Surrogate-model predictions

Crystal  Functional  Remark  Work of separation [J/m²]
Fd-3m NdMg2(100) on Pmmn TaNi3(010)  ML-estimated r2SCAN+rVV10  -  3.8
SrTl(110) grown on Sr4P2O(001)  ML-estimated r2SCAN+rVV10  this method failed a lab check: work of separation  0.7